Machine-learning estimates, not calculations

- YCu<sub>5</sub> (0001)/NiSi<sub>2</sub> (111) junction: ML-predicted r2SCAN+rVV10 work of separation 2.99 J/m²
- Ni<sub>3</sub>P (100)/Ti<sub>5</sub>Si<sub>3</sub> (10-10) junction: ML-predicted r2SCAN+rVV10 work of separation 4.67 J/m²
- CrO<sub>2</sub> (110)/RbHoS<sub>2</sub> (10-14) junction: ML-predicted r2SCAN+rVV10 (remark: this method failed a lab check: work of separation) work of separation 0.93 J/m²
- YbSi<sub>2</sub> (10-11)/LaPb<sub>3</sub> (110) junction: ML-predicted r2SCAN+rVV10 work of separation 1.17 J/m²
- Pmmn Cu3Al(001) on P63/mmc Tb(0001): ML-predicted r2SCAN+rVV10 work of separation 3 J/m²
- ScRh<sub>3</sub> (110)/Rb<sub>2</sub>PtS<sub>2</sub> (013) junction: ML-predicted r2SCAN+rVV10 (remark: this method failed a lab check: work of separation) work of separation 1.76 J/m²
- PdTe<sub>2</sub> (0001)/PtSn<sub>2</sub> (111) junction: ML-predicted r2SCAN+rVV10 work of separation 0.73 J/m²
- PdHg (101)/TbVO<sub>4</sub> (110) junction: ML-predicted r2SCAN+rVV10 (remark: this method failed a lab check: work of separation) work of separation 0.77 J/m²